# A fitted model's guesses (not calculations)

Ni$_2$Ga$_3$ on top of InAlAs$_2$(001)
functional: ML-r²SCAN with HSE06 band edges
remark: this method failed a lab check
electron barrier: 0.6 eV